compound & space group & functional & average electron effective mass [m0] \\
\hline
Rb8CaMg3Np4Se4S12 & Cm & ML-r²SCAN+rVV10 & 11.8 \\